Values estimated by a neural network (not first-principles results)

Q: What does ML-r²SCAN with HSE06 band edges give for Ni on Zn's site in Zn3BeO4 (Pmn21) (remark: further charges may be stable)?
A: The (0/−) CTL above the VBM is 3.58 eV.

Task: estimate the ML-r²SCAN with HSE06 band edges result for the point defect Li_Ca in tetragonal garnet calcium metagermanate (remark: further charges may be stable).
Answer: (0/−) CTL above the VBM 1.48 eV

Q: What does ML-r²SCAN with HSE06 band edges give for Si on N's site in Mg3MoN4 (Pmn21) (remark: further charges may be stable)?
A: The (0/−) CTL above the VBM is 2.74 eV.

Q: What does ML-DD-RSH-CAM give for the point defect Si_As in skutterudite iridium triarsenide (remark: further charges may be stable)?
A: The (0/−) CTL above the VBM is 0.00 eV.

Task: estimate the ML-r²SCAN+rVV10 with HSE06 band edges result for the point defect Inᵢ in In₂Sr₂BaP₄ (I4₁/a, #88) (remark: further charges may be stable).
Answer: (0/−) CTL above the VBM 1.42 eV

Q: What does ML-r²SCAN with HSE06 band edges give for the point defect Mg_Al in ordered Ga₀.₂₅Al₀.₇₅N (Pmn2₁, #31) (remark: further charges may be stable)?
A: The (0/−) CTL above the VBM is 0.87 eV.

Task: estimate the ML-r²SCAN with HSE06 band edges result for the point defect Nb_Hf in Hf₂Al₂Ca₂O₉ (Pbcn, #60) (remark: further charges may be stable).
Answer: (0/−) CTL above the VBM 5.19 eV

Q: What does ML-HSE06 hybrid DFT give for the point defect Al_Ge in ordered Ge₀.₂₅Si₀.₇₅O₂ (P3₂21, #154) (remark: further charges may be stable)?
A: The (0/−) CTL above the VBM is 1.42 eV.